# Values estimated by a neural network for real and hypothetical materials (not first-principles results)

When rhombohedral Ta$_5$Nb$_2$ in R$\bar{3}$m, No. 166 is calculated with ML-r2SCAN, the Drude plasma energy (maximum over directions) is 7.87 eV.

When tetragonal Hf$_3$Pt$_4$Bi$_4$ in I$\bar{4}$2m, No. 121 is calculated with ML-r2SCAN, the m$_e$* (∥ ab) is 0.125 m₀.

We ran ML-r2SCAN+rVV10 on a RuAl (100)/SnTe (110) junction and found that its minimum atom–atom distance between film and substrate is 2.55 Å.

We ran ML-r2SCAN+rVV10 on orthorhombic La$_2$NiGeTe$_6$ in Pmn2$_1$, No. 31 and found that its E(lowest non-FM order) − E(FM) is -7 meV per magnetic atom.

We ran ML-r2SCAN on tetragonal Pt$_5$Zn$_4$Mn in P4/mmm, No. 123 and found that its imaginary dielectric function ε$_2$ (interband only) at 0.75 eV is 38.2.

We ran ML-HSE06 on the (010) surface plane of monoclinic K$_2$Tl$_8$Pb$_2$Se$_7$S$_2$ in Cm, No. 8 (from the bulk band edges) and found that its conduction band minimum below the vacuum level is 3.19 eV.

When orthorhombic CoTe$_3$ in Pnnm, No. 58 is calculated with ML-r2SCAN+rVV10, the elastic anisotropy (universal index) is 0.42.

We ran ML-r2SCAN on tetragonal Ti$_4$PdNi$_3$ in P4/mmm, No. 123 and found that its Debye temperature T$_D$ is 367 K.

When tetragonal Mg$_4$Co$_3$In in P4/mmm, No. 123 is calculated with ML-r2SCAN, the hydrostatic bulk modulus is 68 GPa.

We ran ML-r2SCAN on cubic YFeCuIn in F$\bar{4}$3m, No. 216 and found that its bare intraband plasma frequency ħω_p is 3.41 eV.

When Ru2CuGa3 in C222 is calculated with ML-r2SCAN, the spectral width of the hyperbolic regime is 0.000 eV.

We ran ML-r2SCAN+rVV10 on triclinic Ba$_6$Bi$_8$Pt$_7$Rh in P$\bar{1}$, No. 2 and found that its v$_t$ is 1.46 km s⁻¹.